Estimated by a model fitted to DFT

Calculations on Be_Hf bound to a nearest-neighbour Hf vacancy in the -6 charge state in HfO2 (polar orthorhombic) with ML-estimated r2SCAN yield a migration energy of 1.82 eV.

Calculations on H_i with charge -1 in InP (zinc-blende) with ML-estimated r2SCAN yield a migration barrier of 1.09 eV.

Calculations on a complex of Sr replacing a La atom and Zn at an Al site in rhombohedral LaAlO3 (space group R-3c) with surrogate HSE06 yield a binding energy (positive if they attract) (Fermi level at the conduction band's bottom) of -0.15 eV.

Calculations on carbon substituting for zirconium paired with a Cl_O substitution in monoclinic ZrO2 (space group P21/c) with ML-estimated HSE06 yield a binding energy (positive if they attract) (C_Zr(+2) + Cl_O(+3) → C_Zr–Cl_O(+5)) of 1.92 eV.

With ML-predicted HSE06, we obtain for a complex of a P_O substitution and a zinc atom occupying a germanium site in quartz-type GeO2 (remark: shallow levels aren't counted) a thermodynamic -1/-2 level above the valence band of 4.55 eV.

With ML-estimated HSE06, we obtain for substitutional Cu on the Mg site and Y at a site normally held by Mg on neighbouring sites in rock-salt MgO (remark: shallow levels aren't counted) a transition level below conduction band (+1/0) of 3.36 eV.

With ML-HSE06, we obtain for In substituting for Zn adjacent to the Ag-on-Zn substitution in sphalerite ZnSe a neutral-state association energy of 2.41 eV.

With estimated HSE06, we obtain for a nearest-neighbor pair of Ca on the Zr site and C substituting for O in HfZrO4 (space group Pc) (an ordered alloy) a neutral complex dissociation energy of 4.99 eV.